Surrogate-model predictions

ML-r2SCAN+rVV10 predicts that an orthorhombic SiS₂(110)/rhombohedral NaN₃(011̄2) junction has a work of separation of 0.21 J/m². ML-r2SCAN+rVV10 predicts that a tetragonal BaMoO₄(001)/orthorhombic Sr₃P₄(110) junction has a work of separation of 0.85 J/m². ML-r2SCAN+rVV10 predicts that a hexagonal Co(0001)/tetragonal LaCuOSe(100) junction (remark: this method failed a lab check: work of separation) has a work of separation of 1.55 J/m². ML-r2SCAN+rVV10 predicts that a hexagonal Ta₂AlC(0001)/cubic ScNi₂(110) junction has a work of separation of 4.87 J/m². ML-r2SCAN+rVV10 predicts that a cubic NbRh₃(100)/tetragonal TiGa₃(001) junction has a work of separation of 5.36 J/m². ML-r2SCAN+rVV10 predicts that Imma Zn2SnO4(001) [spinel (100)] on Fm-3m LiF(100) has a work of separation of 0.67 J/m². ML-r2SCAN+rVV10 predicts that an orthorhombic MoGe₂(001)/orthorhombic Pt₂Ge₃(100) junction has a work of separation of 3.67 J/m². ML-r2SCAN+rVV10 gives a tetragonal HfSiS(001)/monoclinic CoGe(001) junction a work of separation of 1.65 J/m². ML-r2SCAN+rVV10 gives a tetragonal IrO₂(100)/orthorhombic BiGaO₃(001) junction (remark: this method failed a lab check: work of separation) a work of separation of 1.59 J/m². ML-r2SCAN+rVV10 predicts that P6/mmm VB2(10-12) on I4/mmm In(001) has a work of separation of 2.46 J/m². ML-r2SCAN+rVV10 gives the BaO(001)–CuAu(101) interface (remark: this method failed a lab check: a work of adhesion's change between two substrates) a work of separation of 0.85 J/m². ML-r2SCAN+rVV10 predicts that a tetragonal HfH₂(112)/rhombohedral RbYS₂(101̄1) junction (remark: this method failed a lab check: work of separation) has a work of separation of 0.87 J/m². ML-r2SCAN+rVV10 gives a hexagonal Pt₂B(0001)/cubic TiRu(110) junction a work of separation of 4.71 J/m². ML-r2SCAN+rVV10 gives Pm-3m ScRh3(100) on Fm-3m CoSi2(111) a work of separation of 4.58 J/m². ML-r2SCAN+rVV10 gives a cubic ErSb(100)/trigonal Hf₂N₂S(0001) junction (remark: this method failed a lab check: work of separation) a work of separation of 0.96 J/m². ML-r2SCAN+rVV10 gives a hexagonal NbB₂(101̄1)/tetragonal MoSi₂(101) junction a work of separation of 3.76 J/m².